* NbGe2 on AlP(110): ML-r2SCAN interfacial energy per unit area (γ_int) 1.3 J/m^2
* 4H-SiC (0001) with a TiH2 overlayer: ML-r2SCAN with HSE06 band edges (remark: this method failed a lab check) φBn 0.6 eV
* orthorhombic Cs2TeO4 in Pnma, #62: ML-r2SCAN+D4 formation energy per atom -1.5 eV atom⁻¹
* tetragonal Ba2AlSi2O7Cl in P4bm, #100: ML-HSE06 estimated band-gap energy 6.3 eV
* N-terminated diamond (110) with a Zr3Ir overlayer: ML-r2SCAN with HSE06 band edges (remark: this method failed a lab check) φBn 2.8 eV
* glassy Ti18Nb7.4Zr6.7O67.9: ML-r2SCAN+rVV10 (remark: a learned potential made the glass) ΔE_form -3.3 eV atom⁻¹
* tetragonal Ge2IrSi4 in I4/mmm, #139, interstitial Si diffusion, path: the easiest: ML-r2SCAN on a learned potential's paths migration energy 0.6 eV
* monoclinic Y2Zn6Pd13Ru2 in C2/m, #12: ML-r2SCAN formation energy per atom -0.5 eV atom⁻¹
* glassy Al23Ge14.1O62.8: ML-r2SCAN+rVV10 (remark: a learned potential made the glass) mass density ρm 3.8 g cm⁻³
* monoclinic Sc11BiAl12N24(30-1) slab in Pm, #6: ML-r2SCAN specific surface energy 1.6 J/m^2
* rhombohedral Cs9Ga2Ge26Bi3P2 in R3, #146: ML-HSE06 estimated band-gap energy 1.2 eV
* orthorhombic PdAcGe3 in Cmcm, #63: ML-r2SCAN bulk elastic modulus 90 GPa